Surrogate-model predictions

We ran estimated r2SCAN+rVV10 on the Zr(0001)/TaB(101) interface (remark: this method has passed no lab check, and failed one on pairs that react) and found that its W_sep is 4.3 J/m^2. When tetragonal Ta2Se(001) grown on sulvanite-type Cu3VSe4(110) is calculated with estimated r2SCAN+rVV10 (remark: this method failed a lab check: work of separation), the W_sep is 0.5 J/m^2. When the AgMg(110)/La2O3(0001) interface is calculated with estimated r2SCAN+rVV10 (remark: this method failed a lab check: a work of adhesion's change between two substrates), the W_sep is 1 J/m^2. When Pnma LaCrO3(110) on P-3m1 Ge2As2Te5(0001) is calculated with estimated r2SCAN+rVV10, the W_sep is 0.4 J/m^2. We ran estimated r2SCAN+rVV10 on I4/mmm Pa(110) on F-43m GaAs(100) (remark: this method failed a lab check: work of separation) and found that its W_sep is 3.1 J/m^2. We ran estimated r2SCAN+rVV10 on Fd-3m LaMg2(111) on I4/mmm WSi2(110) and found that its W_sep is 2.8 J/m^2. When Li(110) on B-ended MgB2(10−14) (aluminium diboride structure) is calculated with estimated r2SCAN+rVV10 (remark: this method has passed no lab check, and failed one on pairs that react), the W_sep is 2 J/m^2. When cubic GaP(100) grown on matlockite-type NdOCl(001) is calculated with estimated r2SCAN+rVV10, the W_sep is 0.6 J/m^2. When face-centered cubic Pt(100) grown on rhombohedral NaHF2(01-12) is calculated with estimated r2SCAN+rVV10 (remark: this method failed a lab check: work of separation), the W_sep is 0.4 J/m^2. When Cmcm Zr3AlN(001) on R-3m CuAlO2(01-12) is calculated with estimated r2SCAN+rVV10 (remark: this method failed a lab check: work of separation), the W_sep is 2.2 J/m^2. We ran estimated r2SCAN+rVV10 on hexagonal MoP(10-11) grown on orthorhombic Cr3C2(001) and found that its W_sep is 4.3 J/m^2. We ran estimated r2SCAN+rVV10 on rhombohedral RbDyO2(10-14) grown on tetragonal PrOCl(001) and found that its W_sep is 0.3 J/m^2. We ran estimated r2SCAN+rVV10 on tetragonal Ta2B(001) grown on tetragonal ZrSiS(001) and found that its W_sep is 2.8 J/m^2. We ran estimated r2SCAN+rVV10 on tetragonal Cu2HgSiTe4(001) grown on cubic SrS(100) and found that its W_sep is 0.6 J/m^2. We ran estimated r2SCAN+rVV10 on monoclinic Nb2O5(100) grown on cubic Rb2S(111) and found that its W_sep is 0.4 J/m^2. When CaCu5-type YCo5(0001) grown on hexagonal Zr5Al3C(0001) is calculated with estimated r2SCAN+rVV10, the W_sep is 4.3 J/m^2.